| Crystal | Symmetry | Theory | Transverse elastic wave velocity v_t [km/s] |
|---|---|---|---|
| Si3Ta2 | P4/mmm | ML-DFT-r2SCAN | 3.57 |